Estimates for ideal, clean interfaces

At the surrogate r2SCAN+rVV10 level, an Y4C5(100)/Pr2O2Te(101) junction (remark: this method failed a lab check: work of separation) shows an ideal work of separation of 1.1 J m⁻². At the surrogate r2SCAN+rVV10 level, a CsPbF3(100)/BAs(100) junction shows an ideal work of separation of 0.5 J m⁻². At the surrogate r2SCAN+rVV10 level, an Y2Ge2O7(001)/AgInO2(01-12) junction shows an ideal work of separation of 1.1 J m⁻². At the surrogate r2SCAN+rVV10 level, a cubic GeTe(100)/MgGeAs2(001) junction shows an ideal work of separation of 0.8 J m⁻². At the surrogate r2SCAN+rVV10 level, a LaInO3(100)/CdSnP2(110) junction shows an ideal work of separation of 1.2 J m⁻². According to surrogate r2SCAN+rVV10, the Pd(111)/Nb-terminated 211 MAX-type Nb2AlC(0001) interface (remark: this method has passed no lab check, and failed one on pairs that react) has an ideal work of separation of 5.5 J m⁻². At the surrogate r2SCAN+rVV10 level, Fd-3m LiGa(110) on I4/mmm La2O2Te(103) (remark: this method failed a lab check: work of separation) shows an ideal work of separation of 0.7 J m⁻². According to surrogate r2SCAN+rVV10, P42/mnm TaO2(110) on Cmcm HfSi2(010) has an ideal work of separation of 2.3 J m⁻². At the surrogate r2SCAN+rVV10 level, a Ru(0001)/AlF3(11-20) junction (remark: this method failed a lab check: work of separation) shows an ideal work of separation of 0.4 J m⁻². At the surrogate r2SCAN+rVV10 level, a Zn2SnO4(100) [spinel (110)]/MgRh2O4(110) junction shows an ideal work of separation of 3.8 J m⁻². According to surrogate r2SCAN+rVV10, a HfGeTe4(010)/TlBiS2(0001) junction has an ideal work of separation of 0.2 J m⁻². According to surrogate r2SCAN+rVV10, the Al(111)/cubic perovskite-type SrVO3(110) interface (remark: this method has passed no lab check, and failed one on pairs that react) has an ideal work of separation of 1.3 J m⁻². At the surrogate r2SCAN+rVV10 level, a Cu15Si4(110)/CoAl(110) junction shows an ideal work of separation of 3.4 J m⁻². According to surrogate r2SCAN+rVV10, an YSe(100)/ZrPtGe(101) junction has an ideal work of separation of 1.8 J m⁻². According to surrogate r2SCAN+rVV10, a SrMg2Bi2(10-11)/BaSiF6(11-20) junction has an ideal work of separation of 0.4 J m⁻². At the surrogate r2SCAN+rVV10 level, a MgAu(100)/Nb2AlC(0001) junction shows an ideal work of separation of 3.4 J m⁻².